A fitted model's guesses for materials that may not exist.

When C$_{2}$H$_{14}$N$_{6}$O$_{6}$P$_{2}$Zn (Fdd2, #43) is calculated with ML-r²SCAN+rVV10, the rigidity modulus is 10.9 GPa.
When Al$_{2}$BaGeS$_{6}$ (P1, #1) is calculated with ML-HSE06, the predicted band gap is 3.87 eV.
We ran ML-r2SCAN on the MoWV$_{2}$C$_{3}$ (201) surface (Cm, #8) and found that its work function Φ is 4.10 eV.
When the interface between HfSi and O-terminated diamond(001) is calculated with ML-r2SCAN, the interfacial energy per unit area (γ$_{int}$) is -3.89 J/m2.